| Formula | Symmetry | System | Method | Median group velocity of heat-carrying phonons [km s⁻¹] |
|---|---|---|---|---|
| BaSrCaMgN2O | C2/c | at 300 K | ML-r2SCAN | 2.63 |
| Hf2O7Sr2 | Cm, #8 | absolute temperature 300 K | ML-r2SCAN | 2.85 |
| C3NbO23Sc9V | Pm, #6 | absolute temperature 300 K | ML-r2SCAN | 3.73 |
| Rh(SbF4)2 | C2/c | at 300 K | ML-r2SCAN+U | 1.67 |
| In2STe3Zn | P1, #1 | absolute temperature 300 K | ML-r2SCAN | 1.67 |
| AsCdGe | I2_12_12_1, #24 | absolute temperature 300 K | ML-r2SCAN | 1.87 |
| In3KLi4SSe6 | C2/c, #15 | absolute temperature 300 K | ML-r2SCAN | 1.50 |
| MnNiO12P4 | C2/c, #15 | absolute temperature 300 K | ML-r2SCAN+U | 2.54 |
| Ba2BiCa2OSb | I4mm, #107 | absolute temperature 300 K | ML-r2SCAN+rVV10 | 1.98 |
| CsLiSe | P4/nmm, #129 | absolute temperature 300 K | ML-r2SCAN | 1.51 |
| AgS2Sb | P-1, #2 | absolute temperature 300 K | ML-r2SCAN | 1.45 |
| AgBe2InSe4 | C2/m, #12 | absolute temperature 300 K | ML-r2SCAN | 1.85 |
| Cs2Li2O4Sr | P-1, #2 | absolute temperature 300 K | ML-r2SCAN | 1.94 |
| AsBiO5Sr | P-1, #2 | absolute temperature 300 K | ML-r2SCAN | 2.10 |
| Ag2F15Na2OsZn3 | C2/m, #12 | absolute temperature 300 K | ML-r2SCAN | 1.62 |
| Cs6Na3AlW2N2O9 | P-1 | at 300 K | ML-r2SCAN | 1.56 |
| Cu2InScSe2S2 | C2 | at 300 K | ML-r2SCAN | 2.08 |
| GaLaS2Te | Pca2_1, #29 | absolute temperature 300 K | ML-r2SCAN | 1.92 |
| CaGe4O9 | P321 | at 300 K | ML-r2SCAN | 2.30 |
| C6CoN6Pt | Fm-3m, #225 | absolute temperature 300 K | ML-r2SCAN | 3.59 |
| BaGeS2 | P2_1/c, #14 | absolute temperature 300 K | ML-r2SCAN+rVV10 | 1.82 |
| SrMnSn | P4/nmm | at 300 K | ML-r2SCAN | 1.96 |
| Ag2CdS2SiTe2 | Fmm2, #42 | absolute temperature 300 K | ML-r2SCAN | 1.35 |
| GeNb2O12SrTh2 | C2/c, #15 | absolute temperature 300 K | ML-r2SCAN | 2.39 |
| AlInSe5Sr2 | Cmc2_1, #36 | absolute temperature 300 K | ML-r2SCAN+rVV10 | 1.69 |
| Ca4CdTe5 | R-3m, #166 | absolute temperature 300 K | ML-r2SCAN+rVV10 | 1.75 |
| AsP12RbSc2Zn4 | R-3m, #166 | absolute temperature 300 K | ML-r2SCAN | 2.54 |
| Ba6Cl2O12PdRu2 | P-3m1, #164 | absolute temperature 300 K | ML-r2SCAN | 1.91 |
| CrSnSe3 | R-3 | at 300 K | ML-r2SCAN+rVV10 | 2.11 |
| Gd2GeMg13Nb6O33 | Pm, #6 | absolute temperature 300 K | ML-r2SCAN | 3.75 |
| HgS7Sb2Te3Zn6 | Pmmn, #59 | absolute temperature 300 K | ML-r2SCAN | 1.60 |
| GaMn2O5 | Pbam, #55 | absolute temperature 300 K | ML-r2SCAN+U | 3.60 |